glassy lutetium-selenium-sulfur (82 at.% Lu, 7 at.% Se and 11 at.% S) by ML-r2SCAN with HSE06's shift (remark: a learned potential made the glass; this method failed a lab check) => estimated optical gap E_opt from Tauc extrapolation 2.52 eV